Within ML-r2SCAN+U, Ca2MnTa2O8 (space group C2/c) is found to have an electron effective mass of 6.4 m₀.
Na3Sc(PO4)2 (space group P21/c) was studied in ML-DFT (r2SCAN), where its electron effective mass equals 6.5 m₀.
C12H15Cl3NO5P (space group P2_1) was studied in ML-r2SCAN+rVV10, where its electron effective mass equals 9.3 m₀.
KRb7Pr7ScO16 (space group I41/a) was studied in ML-DFT (r2SCAN), where its electron effective mass equals 0.68 m₀.
Within ML-r2SCAN+U, SnVF5 (space group Immm) is found to have an electron effective mass of 19.8 m₀.
Within ML-r2SCAN+rVV10, Rb2NbCl4F2 (space group C2/m) is found to have an electron effective mass of 19.2 m₀.
Within ML-r2SCAN+rVV10, Li2Bi2HfTi2O10 (space group P21/c) is found to have an electron effective mass of 1.49 m₀.
Within ML-r2SCAN+rVV10, Na6Mn3Si3Se8S4 (space group P-1) is found to have an electron effective mass of 3.3 m₀.
Li2PdBr4 (space group C2/m) was studied in ML-r2SCAN+rVV10, where its electron effective mass equals 1.14 m₀.
BaZnSb2O5 (space group P-1) was studied in ML-DFT (r2SCAN), where its electron effective mass equals 1.12 m₀.
Within ML-DFT (r2SCAN), Hg2ZnO2(SO4) (space group P-1) is found to have an electron effective mass of 0.47 m₀.
Within ML-DFT (r2SCAN), LiBa2CuP2 (space group P-6m2) is found to have an electron effective mass of 0.71 m₀.
Within ML-r2SCAN+rVV10, Cs3Ga3HgAu6S7 (space group P31m) is found to have an electron effective mass of 0.53 m₀.
YFeSc2O6 (space group I4/mmm) was studied in ML-r2SCAN+U+rVV10, where its electron effective mass equals 5.9 m₀.
Within ML-r2SCAN+rVV10, Sr2Zn3Ga4Sn3As7P3 (space group P1) is found to have an electron effective mass of 0.276 m₀.
SnZrF6 (space group Cmme) was studied in ML-DFT (r2SCAN), where its electron effective mass equals 2.47 m₀.